Estimates, from a fitted model

# ML-estimated Debye temperature [K]; ML-estimated volume per atom [Å³]; ML-estimated melting point T_m [kelvin]; ML-estimated thermal conductivity k [W/(m K)]
Mg2TmCu9 is 310 14.2 1177 57
P6222 Fe0.08Cr0.92Si2 is 790 12.0 1681 9.8
Sr8Ga30.16Si15.84 is 310 21 863 12.7
SrPNi3 is 290 15.3 1434 17.2
Au0.1Pd0.9Te2 is 210 24 989 15.4
Dy3IrGe2 is 270 22 1923 2.45
SmZrGe3 is 350 20 1755 14.2
NaRu2Bi2 is 180 22 1131 6.8
LaNiBAs is 350 16.6 1722 13.0
Au0.12Pd0.88Te2 is 210 24 988 14.8
SrCuAs2 is 270 22 1203 10.0
ordered Hf0.5Zr0.5 is 240 23 2086 24.1
LuMoC2 is 500 12.2 2648 15.5
CaNi4.95P3Pt0.05 is 420 13.1 1542 10.8
LaFePb3 is 150 26 1048 8.0
SrAg2Al2 is 250 22 1121 41.2